orthorhombic Ga1 K1 O1 S1 in Cmc2$_{1}$ / ML-r2SCAN+rVV10 / G 21.6 GPa